crystal & functional & remark & metal gate effective work function [eV] \\
\hline
interface between crystalline Ag3Ta and a-HfO2 & ML-r2SCAN meta-GGA & a learned potential made the glass; this method failed a lab check & 3.9 \\
interface between WRh and a-HfO2 & ML-r2SCAN meta-GGA & a learned potential made the glass; this method failed a lab check & 4.2 \\
interface between Pt3Bi and a-ZrO2 & ML-r2SCAN meta-GGA & a learned potential made the glass; this method failed a lab check & 4.6 \\
interface between crystalline Sr3Zn and a-HfO2, with 4.5 O/nm² at the interface & ML-r2SCAN meta-GGA & a learned potential made the glass; this method failed a lab check & 3.4 \\
interface between CaSb and a-Al2O3 & ML-r2SCAN meta-GGA & a learned potential made the glass; this method failed a lab check & 3.5 \\
interface between W3Ir and a-ZrO2, with 4.5 O/nm² at the interface & ML-r2SCAN meta-GGA & a learned potential made the glass; this method failed a lab check & 4.4 \\
interface between largely disordered PdTi and a-Al2O3, with 4.5 O/nm² at the interface & ML-r2SCAN meta-GGA & a learned potential made the glass; this method failed a lab check & 4.1 \\
interface between crystalline Ti3Nb and a-SiO2 & ML-r2SCAN meta-GGA & a learned potential made the glass; this method failed a lab check & 3.8 \\
interface between CuMg and a-SiO2 & ML-r2SCAN meta-GGA & a learned potential made the glass; this method failed a lab check & 3.4 \\
crystalline W3Ni on amorphous ZrO2 & ML-r2SCAN meta-GGA & a learned potential made the glass; this method failed a lab check & 4.0 \\
interface between crystalline MoNb and a-HfO2 & ML-r2SCAN meta-GGA & a learned potential made the glass; this method failed a lab check & 3.9 \\
interface between largely disordered Os3Ca and a-ZrO2, with 2 O/nm² at the interface & ML-r2SCAN meta-GGA & a learned potential made the glass; this method failed a lab check & 3.8 \\
interface between FeCr and a-ZrO2 & ML-r2SCAN meta-GGA & a learned potential made the glass; this method failed a lab check & 4.2 \\
interface between BaSi and a-HfO2 & ML-r2SCAN meta-GGA & a learned potential made the glass; this method failed a lab check & 3.3 \\
interface between crystalline Hf3TaC4 and a-Al2O3, with 4.5 O/nm² at the interface & ML-r2SCAN meta-GGA & a learned potential made the glass; this method failed a lab check & 3.7 \\
interface between AlTi and a-SiO2 & ML-r2SCAN meta-GGA & a learned potential made the glass; this method failed a lab check & 4.0 \\
interface between RhRe and a-ZrO2 & ML-r2SCAN meta-GGA & a learned potential made the glass; this method failed a lab check & 4.5 \\
interface between crystalline WScC2 and a-ZrO2, with 4.5 O/nm² at the interface & ML-r2SCAN meta-GGA & a learned potential made the glass; this method failed a lab check & 3.7 \\
interface between Hf3Sb and a-Al2O3, with 7 O/nm² at the interface & ML-r2SCAN meta-GGA & a learned potential made the glass; this method failed a lab check & 3.7 \\
interface between crystalline Rh and a-ZrO2, with 2 O/nm² at the interface & ML-r2SCAN meta-GGA & a learned potential made the glass; this method failed a lab check & 5.1 \\
interface between largely disordered Tl3Mg and a-HfSiO4, with 4.5 O/nm² at the interface & ML-r2SCAN meta-GGA & a learned potential made the glass; this method failed a lab check & 4.7 \\
interface between crystalline CdRe and a-HfSiO4, with 7 O/nm² at the interface & ML-r2SCAN meta-GGA & a learned potential made the glass; this method failed a lab check & 5.0 \\
interface between Co3Ta and a-HfSiO4 & ML-r2SCAN meta-GGA & a learned potential made the glass; this method failed a lab check & 4.3 \\
interface between crystalline Os3Ir and a-Al2O3 & ML-r2SCAN meta-GGA & a learned potential made the glass; this method failed a lab check & 5.1 \\